Surrogate-model predictions

formula; functional; remark; result
PtTe (0001)/niobium monoxide (110) interface; ML-estimated r2SCAN+rVV10; -; separation work 1.02 J m⁻²
aluminum (100)/lanthanum tantalate (001) interface; ML-estimated r2SCAN+rVV10; this method failed a lab check: work of separation; separation work 0.77 J m⁻²
Ni2In3 (01-11)/germanium (100) interface; ML-estimated r2SCAN+rVV10; this method failed a lab check: work of separation; separation work 1.88 J m⁻²
TiN(001) on Sr-ended SrZrO3(010) (orthorhombic perovskite structure); ML-estimated r2SCAN+rVV10; this method failed a lab check: a work of adhesion's change between two substrates; ideal work of separation (W_sep) 1.1 J m⁻²
P6/mmm NdGa2(0001) on P-3m1 ZrSe2(0001); ML-estimated r2SCAN+rVV10; this method failed a lab check: work of separation; separation work 1.73 J m⁻²
SrMg (110)/niobium (111) interface; ML-estimated r2SCAN+rVV10; -; separation work 2.06 J m⁻²
pentatantalum trisilicide (110)/ruthenium diboride (001) interface; ML-estimated r2SCAN+rVV10; -; separation work 5.2 J m⁻²
barium ditelluride (112)/HgCdO2 (11-1) interface; ML-estimated r2SCAN+rVV10; -; separation work 1.01 J m⁻²
SrNbO3 (010)/SrGa4 (101) interface; ML-estimated r2SCAN+rVV10; -; separation work 1.52 J m⁻²
lanthanum nitride (100)/barium telluride (100) interface; ML-estimated r2SCAN+rVV10; -; separation work 0.5 J m⁻²
YbHg (111)/tungsten carbide (10-10) interface; ML-estimated r2SCAN+rVV10; -; separation work 2.27 J m⁻²
FeNi (101)/fcc cobalt (110) interface; ML-estimated r2SCAN+rVV10; -; separation work 4.51 J m⁻²
Pd4Se (100)/cubic gallium nitride (110) interface; ML-estimated r2SCAN+rVV10; this method failed a lab check: work of separation; separation work 2.34 J m⁻²
cubic carbon (100)/palladium sulfide (001) interface; ML-estimated r2SCAN+rVV10; -; separation work 2.09 J m⁻²
tantalum (110)/ZrRu (100) interface; ML-estimated r2SCAN+rVV10; -; separation work 5.4 J m⁻²
trichromium silicide (100)/cadmium telluride (110) interface; ML-estimated r2SCAN+rVV10; this method failed a lab check: work of separation; separation work 1.61 J m⁻²